* TlOsF6 (R-3m, #166): ML-r²SCAN shifted to the HSE06 gap direct absorption coefficient at 589 nm 0.0 per μm
* Ba5Sn3 (P63/mcm, #193): ML-r²SCAN+rVV10 phonon free energy at 1000 K -610 meV atom⁻¹
* Rb3Nd6Ta2NbO18 (P21/c, #14): ML-HSE06 α_el 48.1 Å³ per formula unit
* CuSnS2 (P63/mmc, #194): ML-r2SCAN volume scaling exponent of the magnetic moment 1.43